ML estimates for possibly hypothetical materials (not calculations)

At the ML-r²SCAN+D3 level, germanium-silicon-sulfur glass (36 at.% Ge, 15 at.% Si and 49 at.% S) (remark: a learned potential made the glass) shows an E$_{form}$ of -0.28 eV per atom.

According to ML-r²SCAN+D3, gallium-germanium-tellurium glass (15 at.% Ga, 15 at.% Ge and 70 at.% Te) (remark: a learned potential made the glass) has an E$_{form}$ of -0.06 eV per atom.

At the ML-r2SCAN meta-GGA level, Al$_{19.7}$Si$_{18.9}$O$_{49.8}$N$_{11.7}$ glass (remark: a learned potential made the glass) shows an E$_{form}$ of -2.60 eV per atom.

According to ML-r2SCAN meta-GGA, Sc/Al-doped SiO$_{2}$ glass (17 cation % Sc and 5 cation % Al) (remark: a learned potential made the glass) has an E$_{form}$ of -3.03 eV per atom.